# Neural-network predictions (not calculations)

| formula | space group | method | phonon free energy Fph(200 K) [meV per atom] |
|---|---|---|---|
| Co21Ir3C16 | I4/mmm | ML-r²SCAN | 59.0 |